{"compound": "75Ga2O3-25Bi2O3 glass (mol%)", "method": "ML-r2SCAN+rVV10", "remark": "a learned potential made the glass", "density (d) [g/cm3]": 6.20}